Surrogate-model predictions for real and hypothetical materials (not calculations)

crystal & symmetry & system & method & remark & result \\
\hline
BaPdZn & P4/nmm & - & ML-DFT-r2SCAN & - & estimated band gap 0.00 eV \\
iron cobalt boride (FeCoB$_{2}$) & I-4m2, #119 & (110)-oriented surface & ML-RPBE & - & OH adsorption energy using the revised PBE functional of Hammer, Hansen and Nørskov -0.21 eV \\
Cs$_{2}$TaAl$_{2}$Te$_{6}$Au$_{2}$ & C2/m, #12 & - & ML-HSE06, on the structure from r2SCAN+rVV10 & - & ion-clamped dielectric constant from the HSE06 hybrid functional 6.49 \\
calcium manganese titanium oxide (CaMnTiO$_{4}$) & Pnma, #62 & (013)-oriented surface & ML-r2SCAN+U & - & ionisation energy 4.74 eV \\
Si0.6875Ge0.3125/Si0.15625Ge0.84375 on Si0.5Ge0.5(001) & - & - & ML-HSE06 + spin-orbit coupling & this method failed a lab check & VBO (first layer relative to the second layer) -0.48 eV \\
calcium vanadium oxide (Ca$_{2}$V$_{2}$O$_{7}$) & C2/m, #12 & - & ML-DFT-HSE06 & - & estimated band gap 4.78 eV \\
monolayer arsenene on Mg(10-10) & - & - & ML-r2SCAN+rVV10 with HSE06 band edges & this method failed a lab check & n-type Schottky barrier height 0.50 eV \\
a-Ca$_{0.7}$Al$_{0.3}$O$_{1.15}$/GaN stack & - & - & ML-r2SCAN with hybrid band edges & a learned potential made the glass; this method failed a lab check & CBO (insulator relative to the semiconductor) 1.54 eV \\
intermetallic Ba$_{2}$Pd (110) & P4$_{2}$/mnm, #136 & - & ML-DFT-PBEsol & - & WF 2.37 eV \\
Fd-3m LaPt2(111) on P2/c ZnWO4(010) & - & - & ML-r2SCAN+rVV10 & this method failed a lab check & ideal work of separation (W$_{sep}$) 2.03 J/m^2 \\
Fe(110) coating on TaC(110) & - & - & ML-r2SCAN+rVV10 & this method failed a lab check & separation work 4.75 J/m^2 \\
intermetallic Cs$_{3}$Au$_{3}$Tl$_{2}$ & Imma, #74 & - & ML-DFT-r2SCAN & - & shear modulus 6.3 GPa \\